All values below are estimates from a machine-learned model of what the named method would give, not calculations or measurements. Some random noise has been added.

With ML-estimated r2SCAN meta-GGA, the minimum segregation energy (interface minus semiconductor interior, at the most favourable site) for the Ta interstitial located at the Si(100)/PtSn₂ boundary (remark: an idealized interface) is -1.64 eV.
For reference, the ML-estimated r2SCAN meta-GGA interface segregation energy (referenced to the dopant inside the semiconductor, negative if the best interface site attracts it) for substitutional Zn at the buried interface of Al₂O₃-covered Si(100) (remark: an idealized interface; a learned potential made the glass) is 0.2 eV.
According to ML-estimated r2SCAN meta-GGA, the segregation energy (dopant energy at the best interface site minus that inside the semiconductor) for an interstitial Ru atom where Sb meets Si(110) (remark: an idealized interface) equals about -0.5 eV.
For an extra O atom between lattice sites at the ZrGe/Si(100) interface (remark: an idealized interface), ML-estimated r2SCAN meta-GGA gives the energy of segregation (dopant at the optimal interface site minus dopant in the semiconductor) as -1.0 eV.
The ML-estimated r2SCAN meta-GGA data give the segregation energy (minimum dopant energy over interface sites minus its energy within the semiconductor) for substitutional Sn placed at the SrSi-on-Si(110) interface (remark: an idealized interface) as about -0.4 eV.
We consider substitutional B placed at the SiO₂-on-Si(100) interface (remark: an idealized interface; a learned potential made the glass), for which the ML-estimated r2SCAN meta-GGA interfacial segregation energy (energy at the preferred interface site, taking the semiconductor interior as zero) is -0.5 eV.
In ML-estimated r2SCAN meta-GGA, the best-site segregation energy associated with the ZrVSi/Si(110) interface with a substitutional Te atom (remark: an idealized interface) is -2.3 eV.
For a single Au interstitial at the plane of contact between Hf₅Ge₃ and Si(100) (remark: an idealized interface), the ML-estimated r2SCAN meta-GGA best-site segregation energy (interface minus semiconductor interior) is -2.7 eV.
We consider S substituting for Si sitting between the Ni₃Ge film and the Si(111) surface (remark: an idealized interface), for which the ML-estimated r2SCAN meta-GGA bulk-to-interface transfer energy (dopant energy at the best interface site minus that in the semiconductor) is -1.5 eV.
The ML-estimated r2SCAN meta-GGA data give the energy of segregation (dopant at the optimal interface site minus dopant in the semiconductor) for an extra C atom between lattice sites where Al₀.₆Nd₀.₄O₁.₅ meets Si(100) (remark: an idealized interface; a learned potential made the glass) as -2.1 eV.
For a single C atom replacing Si sitting between the Lu film and the SiGe(100) surface (remark: an idealized interface), the interfacial dopant segregation energy expected from ML-estimated r2SCAN meta-GGA is -1.3 eV.
In ML-estimated r2SCAN meta-GGA, the segregation energy associated with the Al interstitial at the interface of Si(100) with an overlayer of Pd (remark: an idealized interface) is -4.14 eV.
